Neural-network predictions for possibly hypothetical materials (not first-principles results)

According to ML-r2SCAN+U+rVV10, a neutral Si vacancy in Si3H9F6Cs3O2Au2 (P2221) (Si-rich) has a ΔE_f of 3.36 eV.

According to ML-r²SCAN, the Vac_{Au}^{×} defect in tetragonal Ag4Au4Sn (I4/mmm) (at the Au-rich extreme) has a ΔE_f of 0.47 eV.

According to ML-r²SCAN, the Vac_{N}^{×} defect in monoclinic PdTi5N6 (C2/m) (at the N-rich extreme) has a ΔE_f of 1.05 eV.

At the ML-r2SCAN+rVV10 level, the Vac_{S}^{×} defect in monoclinic YCuNiS4 (P2/m) (at the S-rich extreme) shows a ΔE_f of 1.09 eV.

At the ML-r2SCAN+rVV10 level, the Vac_{Ga}^{×} defect in tetragonal Ba4Ga2Po2S5 (P4/mbm) (at the Ga-rich extreme) shows a ΔE_f of 3.36 eV.

According to ML-r²SCAN, a neutral Ge vacancy in Fe5Ge3 (C2/c) (Ge-rich) has a ΔE_f of 1.03 eV.

According to ML-r²SCAN, a neutral Co vacancy in Sc4CoIn (Immm) (Co-rich) has a ΔE_f of 1.28 eV.

According to ML-r2SCAN+U, the Vac_{Fe}^{×} defect in triclinic FeSc3O6 (P-1) (at the Fe-rich extreme) has a ΔE_f of 7.70 eV.

According to ML-HSE, the Vac_{O}^{×} defect in tetragonal Ba2ZrO4 (I4/mmm) (at the O-rich extreme) has a ΔE_f of 6.43 eV.

According to ML-GGA-PBEsol, the Vac_{B}^{×} defect in hexagonal Hf3Al3B5 (P63/mmc) (at the B-rich extreme) has a ΔE_f of 1.92 eV.

According to ML-r²SCAN, the Vac_{Ag}^{×} defect in tetragonal Mn5AgB2 (I4/mcm) (at the Ag-rich extreme) has a ΔE_f of 1.07 eV.

According to ML-r2SCAN+rVV10, the Vac_{La}^{×} defect in triclinic LaNaN2 (P-1) (at the La-rich extreme) has a ΔE_f of 4.91 eV.

At the ML-r2SCAN+rVV10 level, the Vac_{La}^{×} defect in orthorhombic La2InSe (Cmcm) (at the La-rich extreme) shows a ΔE_f of 2.42 eV.

At the ML-r2SCAN+rVV10 level, the Vac_{Se}^{×} defect in orthorhombic Bi9Sb5Te12Se9 (Pnma) (at the Se-rich extreme) shows a ΔE_f of 1.76 eV.

At the ML-r²SCAN level, the Vac_{Sn}^{×} defect in orthorhombic Sc6C3Sn2 (Cmcm) (at the Sn-rich extreme) shows a ΔE_f of 2.25 eV.

At the ML-r²SCAN level, a neutral Pt vacancy in ScPt2Sn (Fm-3m) (Pt-rich) shows a ΔE_f of 0.46 eV.